Estimates for ideal, clean interfaces

## P21/m Ir4Si5(001) on Pm-3m LaPb3(100)
surrogate r²SCAN+rVV10 results
work of separation: 2.04 J/m²

## SrCaGe(100)/MgBr2(0001) interface
surrogate r²SCAN+rVV10 results
work of separation: 0.34 J/m²

## ZrGe(001)/Mo3Si(110) interface
surrogate r²SCAN+rVV10 results
work of separation: 3.85 J/m²

## Y2C(0001)/Ru4Si3(001) interface
surrogate r²SCAN+rVV10 results
work of separation: 3.19 J/m²

## ZnAl2Se4(100)/Sr4As2O(001) interface
surrogate r²SCAN+rVV10 results
work of separation: 0.38 J/m²

## tetragonal MoO2(001)/Ba2HfS4(001) interface
surrogate r²SCAN+rVV10 results
remark: this method failed a lab check: work of separation
work of separation: 1.33 J/m²

## Ba2ZnO3(001)/Bi2O2Se(103) interface
surrogate r²SCAN+rVV10 results
work of separation: 1.02 J/m²

## GaPO4(01−12) (berlinite type) covered by Ag(111)
surrogate r²SCAN+rVV10 results
remark: this method failed a lab check: a work of adhesion's change between two substrates
work of separation: 0.39 J/m²